Machine-learning estimates, not calculations

With surrogate r2SCAN+rVV10, we obtain for a P6<sub>3</sub>/mmc Sr(0001)/I4/mcm Fe<sub>2</sub>B(001) stack a work of separation of 2.43 J/m².